SrMg(SO$_4$)$_2$ (001) [Pmmn, No. 59]
functional: ML-r2SCAN
ionization energy: 7.47 eV

YPtGa$_4$ [Cmcm, No. 63]
functional: ML-r2SCAN
plasma frequency: 4.66 eV

SrAl [Pm-3m], Al and Sr on each other's sites, charge: 0
functional: ML-r2SCAN
energy to exchange two nearby atoms: 2.38 eV

Ta$_2$NbSb$_9$ [Cmcm, No. 63]
functional: ML-r2SCAN
shear modulus: 55 GPa

LiBaAs [P$\bar{6}$m2, No. 187], O$_\text{As}$ defect, in the growth that favours it most
functional: ML-r2SCAN+rVV10 with HSE06 band edges
remark: further charges may be stable
formation energy with Fermi level in mid gap: 1.49 eV

melt-quenched amorphous Te-Pb-Ga-La-O (cation ratio Te:Pb:Ga:La = 34:28:26:12)
functional: ML-r2SCAN with HSE06's shift
remark: a learned potential made the glass; this method failed a lab check
estimated Tauc gap: 3.48 eV

Sc2HfN3 [P63/mmc]
functional: ML-r2SCAN
estimated band gap: 0.00 eV

amorphous Tm0.8Ti0.2O1.6 on 4H-SiC
functional: ML-r2SCAN with hybrid band edges
remark: a learned potential made the glass; this method failed a lab check; 4f levels left out
electron barrier: 0.13 eV

Sr3Sc2N4 [C2/c]
functional: ML-HSE06
estimated band gap: 2.69 eV

MnSi(LaO$_3$)$_2$ [R$\bar{3}$, No. 148]
functional: ML-r2SCAN+U and HSE06
electronic permittivity: 4.36

RhO$_2$/InP(110)
functional: ML-r2SCAN with HSE06 band edges
remark: this method failed a lab check
electron barrier: 0.48 eV

P63/mmc TaS2(0001) on P31c Si3N4(10-10)
functional: ML-r2SCAN+rVV10 with HSE06 band edges
remark: this method failed a lab check
electron barrier: 4.96 eV